Machine-learning estimates, not calculations

Within ML-predicted HSE06, a complex of Ta replacing a Hf atom and an extra, interstitial Mn atom in polar orthorhombic HfO2 [Pca21] (remark: shallow levels aren't counted) is found to have a ε(+5/+4) above the valence band maximum of 1.25 eV.